# Predictions of a model fitted to DFT for known or invented materials (not calculations)

When SrSb<sub>2</sub>O<sub>6</sub>(10-12) grown on monoclinic HfZrO<sub>4</sub>(001) [ferroelectric hafnia (100)] is calculated with ML-r2SCAN+rVV10 with HSE06 band edges, the valence offset (film less substrate) is -0.7 eV. When Si<sub>0.96</sub>Bi<sub>0.04</sub>O<sub>1.81</sub>N<sub>0.12</sub> glass is calculated with ML-r2SCAN+rVV10 (remark: a learned potential made the glass), the formation energy is -2.8 eV/atom. We ran ML-r2SCANh on tetragonal Zn<sub>2</sub>SnGeSb<sub>4</sub> (space group No. 82) and found that its static dielectric constant is 17. We ran ML-r2SCAN with HSE06 band edges on a W<sub>i</sub> center in orthorhombic Y<sub>6</sub>WO<sub>12</sub> (space group No. 34) (at the defect's most favorable μ limit) (remark: further charges may be stable) and found that its formation energy with Fermi level in mid gap is 0.3 eV. We ran ML-DFT-r2SCAN on a (105)-oriented tetragonal CaSc<sub>2</sub>Si<sub>2</sub> surface (space group No. 139) and found that its surface energy is 1.2 J/m2. We ran ML-r2SCAN+rVV10 with HSE06 band edges on Im-3m K(110) on I41/amd TiO2(101) (remark: this method failed a lab check) and found that its electron barrier is 0.1 eV. We ran ML-DFT-r2SCAN on Na2HgSn (space group P4/nmm) and found that its formation energy is -0.3 eV/atom. We ran ML-HSE06+SOC on In0.375Ga0.625P/Hg0.3125Mg0.6875S on Ge(001) (remark: this method failed a lab check) and found that its hole barrier from the first layer into the second is 1.2 eV. We ran ML-r2SCAN+rVV10 on In<sub>0.6</sub>Ga<sub>0.31</sub>Zn<sub>0.09</sub>O<sub>1.455</sub> glass (remark: a learned potential made the glass) and found that its formation energy is -1.8 eV/atom. We ran ML-DFT-r2SCAN on Tc in Cu at 750 K and found that its free energy of segregation to grain boundaries is -0.3 eV. When the TaB(111)–Re(0001) interface is calculated with ML-r2SCAN+rVV10 (remark: this method failed a lab check), the work of separation is 5.3 J/m². We ran ML-DFT-r2SCAN on trigonal Mg<sub>2</sub>Rh<sub>4</sub>In<sub>2</sub>B (space group No. 164) and found that its bulk modulus is 142 GPa.